Estimates, from a fitted model

Columns: ML-estimated temperature of fusion [K]; ML-estimated characteristic Debye temperature [K]; ML-estimated incompressibility [GPa]; ML-estimated atomic volume [Å³]
monoclinic Tb4S3Br6 (space group C2/c) 1237, 180, 31.0, 28.6
GdMn3 1429, 290, 70, 17.34
GdSi2 1760, 340, 91, 18.61
CsAg 576, 95, 8.7, 44.9
Rh3Mn2S2 1415, 310, 127, 15.13
La0.65Y0.35H3 1298, 420, 70, 10.73
monoclinic MgSb2 (space group P2_1/c) 843, 210, 35.4, 30.4
SbO 1057, 250, 37.7, 18.10